Output of a DFT surrogate

Q: What does ML-DFT-r2SCAN give for amorphous Ga0.5Si0.33W0.17O1.92 (remark: a learned potential made the glass)?
A: The static dielectric constant is 7.10.

Task: estimate the ML-DFT-r2SCAN result for Ti3MoGa2C2 (P3m1).
Answer: bare plasma frequency ω_pl 3.12 eV

Q: What does ML-r²SCAN+rVV10 give for Ba2NCl (R-3m)?
A: The direction-averaged phonon thermal conductivity of the isotopically pure crystal at 300 K from the Boltzmann transport equation with r2SCAN is 2.01 W/(m K).

Task: estimate the ML-r²SCAN+rVV10 result for single-layer arsenene contacted by rhenium(10-10).
Answer: ideal work of separation (unrelaxed) 3.56 J/m²

Q: What does ML-DFT-r2SCAN give for the (11-22) face of Sc5P3S (P63/mcm)?
A: The surface energy σ is 1.17 J/m².

Task: estimate the ML-r²SCAN+U result for LiAlSr2V2O8 (Cmc21).
Answer: E_f -2.94 eV per atom

Task: estimate the ML-DFT-r2SCAN result for the (21-31) face of Yb-Pd-Cd compound YbPd2Cd3 (P6/mmm).
Answer: E_vac − E_F 3.81 eV

Task: estimate the ML-DFT-r2SCAN result for amorphous Zr44Ti41Si15 oxide (remark: a learned potential made the glass).
Answer: static dielectric constant 20.7

Task: estimate the ML-DFT-HSE06 result for the (100) face of strontium lanthanum aluminum sulfide (Sr2LaAlS5) (Cmc21) (from the bulk band edges).
Answer: valence band maximum below the vacuum level 5.59 eV

Q: What does ML-DFT-HSE06 give for the (100) surface of BaZn(SnN2)2 (Pbca) (from the bulk band edges)?
A: The valence band maximum below the vacuum level is 4.16 eV.

Task: estimate the ML-DFT-r2SCAN result for the Ca-Mg-In-Ir compound Ca5Mg3In3Ir10 (I4/mmm).
Answer: bulk modulus K 110 GPa

Q: What does ML-DFT-r2SCAN give for paired Ba-on-Os and Os-on-Ba antisites in barium osmium oxide (Ba4OsO6) (R-3c) (charge: 0)?
A: The defect formation energy E_form of a closely spaced antisite pair is 4.26 eV.